Predictions of a model fitted to DFT for known or invented materials (not simulated directly)

When BaSnTeSe [Pmm2] is calculated with ML-r2SCAN+rVV10, the electron effective mass along c is 0.47 m0.
When Hg3As2Se8 [P-3m1] (at 300 K) is calculated with ML-r2SCAN+rVV10, the lattice thermal conductivity (k_L) is 0.50 W/(m K).
When AgInB2H8 [P-3] is calculated with ML-r²SCAN, the bandgap pressure coefficient α_P is -205 meV/GPa.
When Rh2Pd3Ni3Cu [P1] is calculated with ML-r²SCAN, the product of resistivity and electron mean free path along the least favourable axis is 14.0 ×10⁻¹⁶ Ω m².
When the Si self-interstitial (Si(i)) in ZnCaSi2P4 [I-4] is calculated with ML-HSE06 (remark: further charges may be stable), the transition level ε(1+/0) measured down from the CBM is 0.68 eV.
When NbFeNaS3 [P2_1/m] is calculated with ML-r2SCAN and r2SCAN+rVV10, the birefringence is 1.342.
When Pd2GdBaP2 [P6_3/mmc] is calculated with ML-r²SCAN, the magnetic moment per atom is 0.047 μB per atom.
We ran ML-r2SCAN+U on IrCu16Y7O32 [C2] and found that its predicted E_g^dir is 0.50 eV.
We ran ML-r2SCAN+rVV10 on InMoMg7Si7Sb16 [P1] and found that its energy of the lowest non-ferromagnetic order relative to the ferromagnetic state is -6 meV per magnetic atom.
We ran ML-r²SCAN on Ga5FeNb12C6 [Immm] and found that its Fermi-level spin polarization magnitude is 0.2 %.
When La2Rh2In [Immm] is calculated with ML-r²SCAN, the optical dielectric constant (real part, 633 nm) is 2.8.
When the (101) surface of HoVO4 [I41/amd] (from the bulk band edges) is calculated with ML-r²SCAN (remark: 4f levels left out), the CBM depth below vacuum is 2.71 eV.
We ran ML-r2SCAN+rVV10 shifted to the HSE06 gap on LiBaBiBr6 [P312] and found that its long-wavelength refractive index is 1.99.
We ran ML-r²SCAN on ScSb2O6 [I4_1/amd] and found that its lowest unscreened intraband plasma energy over electric-field directions is 1.02 eV.
When SnMn3 [Pmmn] is calculated with ML-r²SCAN, the ω_p,max is 3.20 eV.
We ran ML-r²SCAN on Sr7In10Ni3Pt2 [I4/mmm] and found that its reflectance (λ = 550 nm) is 56.8 %.
We ran ML-r²SCAN on Cu11Al2CaBa2Ge [P-42m] and found that its product of resistivity and electron mean free path along the least favourable axis is 36.0 ×10⁻¹⁶ Ω m².
When HfSc2N3 [C2/m] is calculated with ML-r²SCAN, the imaginary dielectric function ε_2(633 nm) is 0.8.
We ran ML-r2SCAN+rVV10 with HSE06 band edges on the P6_3/mmc Pm(0001)/Fm-3m SnTe(100) interface, fit 2 (remark: this method failed a lab check; 4f levels left out) and found that its p-type Schottky barrier is 0.02 eV.
We ran ML-r2SCAN+rVV10 on a neutral Se vacancy in RaZn4Te4Se [Imm2] and found that its total magnetic moment change ΔM upon vacancy formation is 0.001 μB.
When Ta0.66Ba0.34O1.99 glass is calculated with ML-r2SCAN+rVV10 (remark: a learned potential made the glass), the mean coordination of the cations is 6.43.
We ran ML-r2SCAN+U shifted to the HSE06 gap on GaRhNiO4 [P4_122] and found that its predicted absorption edge offset above E_g is 0.334 eV.
When MgTeO4 [P2_1/c] (at 300 K) is calculated with ML-r2SCAN+U, the lattice thermal conductivity κ_L for 100 nm grains is 11.4 W/(m K).
When Sc5Sb4As [Immm] is calculated with ML-r2SCAN+rVV10, the CIELAB lightness L* is 71.8.